Estimated by a model fitted to DFT

LaPd3 (111)/PdCoO2 (0001) interface
functional: estimated r²SCAN+rVV10
work of separation: 3.71 J/m²

P213 CoSi(110) on Pa-3 PdSb2(110)
functional: estimated r²SCAN+rVV10
work of separation: 2.26 J/m²

TiSi (001)/MgCl2 (0001) interface
functional: estimated r²SCAN+rVV10
remark: this method failed a lab check: work of separation
work of separation: 0.41 J/m²

P63/mmc Ru(10-10) on I4/mmm Sr3Ti2O7(001)
functional: estimated r²SCAN+rVV10
remark: this method failed a lab check: work of separation
work of separation: 1.38 J/m²

Mg2NF (001)/BaS (100) interface
functional: estimated r²SCAN+rVV10
work of separation: 0.59 J/m²

Pd3S (001)/cubic TaN (100) interface
functional: estimated r²SCAN+rVV10
work of separation: 2.3 J/m²

PrMg2 (111)/Cu (100) interface
functional: estimated r²SCAN+rVV10
work of separation: 2.4 J/m²

P6422 TaSi2(0001) on P63/mmc GaSe(0001)
functional: estimated r²SCAN+rVV10
remark: this method failed a lab check: work of separation
work of separation: 0.55 J/m²

Immm Nb3B4(001) on Pm-3m TmAu(100)
functional: estimated r²SCAN+rVV10
work of separation: 3.39 J/m²

ZrSi (001)/Ni2In3 (0001) interface
functional: estimated r²SCAN+rVV10
work of separation: 1.98 J/m²

Pca21 ZrO2(100) on I4/mmm Ba4Sb2O(001)
functional: estimated r²SCAN+rVV10
work of separation: 0.99 J/m²

Nb3S4 (10-10)/Ti2InN (0001) interface
functional: estimated r²SCAN+rVV10
work of separation: 2.99 J/m²

I4/mmm TiGa3(112) on I41/a CaZnF4(001)
functional: estimated r²SCAN+rVV10
remark: this method failed a lab check: work of separation
work of separation: 0.88 J/m²

R-3c AlF3(10-11) on P63/mmc BN(0001)
functional: estimated r²SCAN+rVV10
work of separation: 0.2 J/m²

Pt (100)/InSb (100) interface
functional: estimated r²SCAN+rVV10
remark: this method failed a lab check: work of separation
work of separation: 3.28 J/m²

Na (110)/V3B2 (110) interface
functional: estimated r²SCAN+rVV10
work of separation: 1.68 J/m²